These calculated values have been blurred a little, so none is exact.

With approximate HSE06 hybrid DFT, the ΔEv (Ge relative to Si) for the Ge-on-Si(110) heterointerface is 0.9 eV.
The ΔEv (AlAs relative to GaAs) that approximate HSE06 hybrid DFT assigns to the AlAs/GaAs(001) interface is about -0.46 eV.
The approximate HSE06 hybrid DFT data give the ΔEv (AlN relative to GaN) for the AlN/GaN(0001) interface as -0.5 eV.
Estimated ΔEv (Al₀.₅Ga₀.₅As relative to GaAs) for the Al₀.₅Ga₀.₅As/GaAs(001) interface (approximate r2SCAN meta-GGA): about -0.23 eV.
According to approximate r2SCAN meta-GGA, the ΔEv (Ge relative to Si) for the interface of Ge on Si(001) equals about 0.88 eV.
Density functional theory with approximate r2SCAN meta-GGA puts the ΔEv (Si₀.₅Ge₀.₅ relative to Si) for the Si₀.₅Ge₀.₅/Si(001) heterointerface (remark: the alloy is an ordered stand-in) at about 0.48 eV.
The approximate HSE06 hybrid DFT functional places the ΔEv (AlAs relative to GaAs) for the AlAs/GaAs(001) interface at -0.44 eV.
In the approximate r2SCAN meta-GGA description of the Si₀.₇₅Ge₀.₂₅/Si(110) heterointerface (remark: the alloy is an ordered stand-in), the ΔEv (Si₀.₇₅Ge₀.₂₅ relative to Si) is about 0.13 eV.
Entry for the Ge-on-Si(110) heterointerface: approximate HSE06 hybrid DFT ΔEv (Ge relative to Si) = about 0.86 eV.
Based on approximate r2SCAN meta-GGA, the ΔEv (Ge relative to Si) for the Ge-on-Si(110) heterointerface is estimated at about 0.9 eV.
